Neural-network predictions for known or invented materials (not simulated directly).

[ML-r2SCAN meta-GGA] Ni3Si contact on AlP(001): interfacial energy per unit area (γ_int) = 1.18 J/m^2